{"formula": "K8SiSb4", "sg": "Fd-3m, no. 227", "xc": "ML-r²SCAN+SOC", "spin-splitting parameter α of the conduction band [eV Å]": 0.0000}
{"formula": "C17H15BrSe", "sg": "P-1", "xc": "ML-r²SCAN+SOC", "spin-splitting parameter α of the conduction band [eV Å]": 0.0000}
{"formula": "KTlCeBr6", "sg": "P-31c", "xc": "ML-r²SCAN+SOC", "spin-splitting parameter α of the conduction band [eV Å]": 0.0000}
{"formula": "LaSbSiO6", "sg": "P312, no. 149", "xc": "ML-r²SCAN+SOC", "spin-splitting parameter α of the conduction band [eV Å]": 0.0580}
{"formula": "RbCuUS3", "sg": "Cc, no. 9", "xc": "ML-r²SCAN+SOC", "spin-splitting parameter α of the conduction band [eV Å]": 0.1669}
{"formula": "Ag4TePdCl12", "sg": "P222_1, no. 17", "xc": "ML-r²SCAN+SOC", "spin-splitting parameter α of the conduction band [eV Å]": 0.1101}
{"formula": "Pb3MnCl8", "sg": "R-3m, no. 166", "xc": "ML-r²SCAN+SOC", "spin-splitting parameter α of the conduction band [eV Å]": 0.0000}
{"formula": "La4Nd3Y9O24", "sg": "C2, no. 5", "xc": "ML-r²SCAN+SOC", "spin-splitting parameter α of the conduction band [eV Å]": 0.0624}
{"formula": "K7RbMg2HF11", "sg": "P-3m1, no. 164", "xc": "ML-r²SCAN+SOC", "spin-splitting parameter α of the conduction band [eV Å]": 0.0000}
{"formula": "P16H8Cl2Ir2O2", "sg": "P2_1/c, no. 14", "xc": "ML-r²SCAN+SOC", "spin-splitting parameter α of the conduction band [eV Å]": 0.0000}
{"formula": "Sc2GeI2", "sg": "R-3m", "xc": "ML-r²SCAN+SOC", "spin-splitting parameter α of the conduction band [eV Å]": 0.0000}
{"formula": "K2AgPS4", "sg": "P-1, no. 2", "xc": "ML-r²SCAN+SOC", "spin-splitting parameter α of the conduction band [eV Å]": 0.0000}
{"formula": "Rb2SnI2Cl4", "sg": "I4/m, no. 87", "xc": "ML-r²SCAN+SOC", "spin-splitting parameter α of the conduction band [eV Å]": 0.0000}
{"formula": "AuGaO3", "sg": "R-3c", "xc": "ML-r²SCAN+SOC", "spin-splitting parameter α of the conduction band [eV Å]": 0.0000}
{"formula": "SrAsH15C14O2", "sg": "Cm, no. 8", "xc": "ML-r²SCAN+SOC", "spin-splitting parameter α of the conduction band [eV Å]": 0.0712}
{"formula": "K3TlBe2F8", "sg": "P-3m1, no. 164", "xc": "ML-r²SCAN+SOC", "spin-splitting parameter α of the conduction band [eV Å]": 0.0000}
{"formula": "ZnMgAsI", "sg": "R-3m, no. 166", "xc": "ML-r²SCAN+SOC", "spin-splitting parameter α of the conduction band [eV Å]": 0.0000}
{"formula": "CdZr(AsO4)2", "sg": "C2/m, no. 12", "xc": "ML-r²SCAN+SOC", "spin-splitting parameter α of the conduction band [eV Å]": 0.0000}
{"formula": "Pb3ZrF10", "sg": "Cmcm, no. 63", "xc": "ML-r²SCAN+SOC", "spin-splitting parameter α of the conduction band [eV Å]": 0.0000}
{"formula": "Ba3NbP3O", "sg": "Pnma, no. 62", "xc": "ML-r²SCAN+SOC", "spin-splitting parameter α of the conduction band [eV Å]": 0.0000}
{"formula": "As2InS4Cl", "sg": "C2/m, no. 12", "xc": "ML-r²SCAN+SOC", "spin-splitting parameter α of the conduction band [eV Å]": 0.0000}
{"formula": "Rb2KScH6", "sg": "Fm-3m", "xc": "ML-r²SCAN+SOC", "spin-splitting parameter α of the conduction band [eV Å]": 0.0000}
{"formula": "RbLuMgS3", "sg": "Cmcm, no. 63", "xc": "ML-r²SCAN+SOC", "spin-splitting parameter α of the conduction band [eV Å]": 0.0000}
{"formula": "CsNaSn2Sb2", "sg": "P3m1, no. 156", "xc": "ML-r²SCAN+SOC", "spin-splitting parameter α of the conduction band [eV Å]": 0.7894}
{"formula": "CaScAuTe3", "sg": "P2_1/m, no. 11", "xc": "ML-r²SCAN+SOC", "spin-splitting parameter α of the conduction band [eV Å]": 0.0000}
{"formula": "SrSc2Se4", "sg": "Fd-3m, no. 227", "xc": "ML-r²SCAN+SOC", "spin-splitting parameter α of the conduction band [eV Å]": 0.0000}
{"formula": "Rb2TaNbBi4O12", "sg": "C2/m, no. 12", "xc": "ML-r²SCAN+SOC", "spin-splitting parameter α of the conduction band [eV Å]": 0.0000}
{"formula": "KFe(SeO)3(SeN)3", "sg": "P-1, no. 2", "xc": "ML-r²SCAN+SOC", "spin-splitting parameter α of the conduction band [eV Å]": 0.0000}
{"formula": "YZnPTe", "sg": "P1, no. 1", "xc": "ML-r²SCAN+SOC", "spin-splitting parameter α of the conduction band [eV Å]": 0.1729}
{"formula": "TlMgSbI6", "sg": "P312, no. 149", "xc": "ML-r²SCAN+SOC", "spin-splitting parameter α of the conduction band [eV Å]": 0.6479}
{"formula": "potassium dioxide (KO2)", "sg": "Pnma, no. 62", "xc": "ML-r²SCAN+SOC", "spin-splitting parameter α of the conduction band [eV Å]": 0.0000}
{"formula": "C16H8F2Se2O2", "sg": "P2_1/c, no. 14", "xc": "ML-r²SCAN+SOC", "spin-splitting parameter α of the conduction band [eV Å]": 0.0000}